Within ML-r2SCAN meta-GGA, AlMg8Pd4 (I4/mmm) is found to have a states at Fermi level of 0.320 per eV per atom.